Machine-learning estimates, not calculations

Calculations on Cmcm TiSi2(010) on R-3m NaInSe2(10-14) with estimated r2SCAN+rVV10 (remark: this method failed a lab check: work of separation) yield a work of separation W_sep of 1.39 J m⁻².
With estimated r2SCAN+rVV10, we obtain for orthorhombic BiInO₃ (010) on tetragonal GeO₂ (100) a work of separation W_sep of 0.94 J m⁻².
Calculations on P21/m TaS3(10-2) on Fm-3m Co2FeAl(111) with estimated r2SCAN+rVV10 yield a work of separation W_sep of 2.25 J m⁻².
Calculations on Ca(001) on Mo-ended Mo3Si(001) (A15 structure) with estimated r2SCAN+rVV10 (remark: this method has passed no lab check, and failed one on pairs that react) yield a work of separation W_sep of 2.08 J m⁻².
With estimated r2SCAN+rVV10, we obtain for cubic TiIr₃ (100) on pyrite-type PtAs₂ (100) (remark: this method failed a lab check: work of separation) a work of separation W_sep of 3.51 J m⁻².
Calculations on P-62m TaN(10-11) on Pnma Ir2Si(010) with estimated r2SCAN+rVV10 yield a work of separation W_sep of 3.65 J m⁻².
With estimated r2SCAN+rVV10, we obtain for body-centered tetragonal In (001) on cubic Pd₃Sn (111) a work of separation W_sep of 2.32 J m⁻².
Calculations on P63/mmc Cd(10-11) on I4/mmm ZrAl3(001) with estimated r2SCAN+rVV10 yield a work of separation W_sep of 1.89 J m⁻².